# Values estimated by a neural network for materials that may not exist

We ran ML-HSE06 with spin–orbit coupling on In0.4375Ga0.5625Sb/Al0.3125Ga0.6875As0.6875P0.3125 on In0.375Al0.625As(001) (remark: this method failed a lab check) and found that its conduction band offset of Al0.3125Ga0.6875As0.6875P0.3125 with respect to In0.4375Ga0.5625Sb is 0.10 eV.
We ran ML-HSE06 with spin–orbit coupling on In0.0625Al0.6875Ga0.25Sb/InSb0.375P0.625 (substrate: GaSb(001)) (remark: this method failed a lab check) and found that its conduction band offset of InP0.625Sb0.375 with respect to In0.0625Al0.6875Ga0.25Sb is -0.97 eV.
We ran ML-HSE06 with spin–orbit coupling on In0.625Al0.3125Ga0.0625P/InAs (substrate: GaAs(110)) (remark: this method failed a lab check) and found that its conduction band offset of InAs with respect to In0.625Al0.3125Ga0.0625P is -0.82 eV.
When In0.1875Al0.8125As/Al0.5625Ga0.4375As on GaAs(001) is calculated with ML-HSE06 with spin–orbit coupling (remark: this method failed a lab check), the conduction band offset of Al0.5625Ga0.4375As with respect to In0.1875Al0.8125As is 0.19 eV.